# Predictions of a model fitted to DFT for real and hypothetical materials (not calculations)

ML-r2SCAN+rVV10 with HSE06 band edges run on Cd3Te2Se in Cc, Li on Cd's site (remark: further charges may be stable) finished: (0/−1) CTL below the CBM = 1.44 eV
ML-DFT-r2SCAN run on orthorhombic RuZn₃ in Cmce, no. 64 finished: net spin moment = 0.000 μB/atom
ML-r2SCAN with HSE06 band edges run on rhombohedral Ga₃AlO₆ in R-3, no. 148, Fe incorporated on the Ga sublattice, in the growth that favours it most (remark: further charges may be stable) finished: formation energy E_f of the defect with charge +1 for a Fermi level at the top of the valence band = -1.17 eV
ML-DFT-r2SCAN run on ScMnPdPt in F-43m finished: mean imaginary dielectric constant ε₂ due to interband transitions at wavelengths of 800 to 2500 nm = 28.7
ML-DFT-r2SCAN run on tetragonal SnS₂(110) surface in I-42d, no. 122, from the bulk band edges finished: conduction band minimum below the vacuum level = 4.50 eV
ML-r2SCAN+rVV10 with HSE06 band edges run on cubic Cs₂TeBr₆(100) on TiO₂(112) [I4₁/amd] finished: CBM of the film relative to the substrate = 0.99 eV
ML-r2SCAN+rVV10 run on monoclinic Cd₃Se₂O in Cc, no. 9 finished: F_vib(50 K) = 28.7 meV atom⁻¹
ML-DFT-r2SCAN run on tetragonal Hf₄Sc₄Co₃Rh in P4/nmm, no. 129 finished: lowest volume plasmon energy E_p = 14.7 eV
ML-r2SCAN + spin-orbit coupling run on trigonal UInIrBr₂Cl₇ in P-3m1, no. 164 finished: CB spin splitting = 0.0 meV
ML-DFT-r2SCAN run on monoclinic TbAlSnMo₆Se₁₀ in Cm, no. 8 finished: constant-volume specific heat (Cv, 298 K) = 0.261 kJ/(kg K)
ML-DFT-r2SCAN run on cubic HfPd₂Zn in Fm-3m, no. 225 finished: second-order elastic constant C11 = 186 GPa
ML-DFT-r2SCAN run on orthorhombic Hf₂TaAg₃ in Immm, no. 71 finished: bulk modulus of elasticity = 128 GPa